Predictions of a model fitted to DFT for possibly hypothetical materials.

[ML-r²SCAN+rVV10] Im-3m Cr(111) on P42/mnm IrO2(100) (remark: this method failed a lab check): work of separation = 4.7 J/m²
[ML-r²SCAN+rVV10] tetragonal barium hydride iodide (001) on top of rhombohedral CaPdF6(11-20) (remark: this method failed a lab check): work of separation = 0.6 J/m²
[ML-r²SCAN+rVV10] rhombohedral cadmium chloride (0001) on top of rhombohedral Ba2NF(01-12), fit 2 (remark: this method failed a lab check): work of separation = 0.4 J/m²
[ML-r²SCAN+rVV10] orthorhombic antimony selenide (100) on top of orthorhombic copper germanium telluride (010), fit 2 (remark: this method failed a lab check): work of separation = 0.3 J/m²
[ML-r²SCAN+rVV10] P4/mbm Hf3Si2(100) on Pca21 ZrO2(100) (remark: this method failed a lab check): work of separation = 2.4 J/m²
[ML-r²SCAN+rVV10] cubic lanthanum tristannide (110) on top of orthorhombic barium magnesium fluoride (010) (remark: this method failed a lab check): work of separation = 0.5 J/m²
[ML-r²SCAN+rVV10] wolframite nickel tungstate (120) on top of tetragonal InGaSb2(100) [zincblende (110)] (remark: this method failed a lab check): work of separation = 0.5 J/m²
[ML-r²SCAN+rVV10] orthorhombic red lead (100) on top of palmierite-type Ba3P2O8(0001) (remark: this method failed a lab check): work of separation = 0.4 J/m²